- Zn2Si4Ir2Pt5 (P2/m): ML-DFT-r2SCAN bulk modulus 201 GPa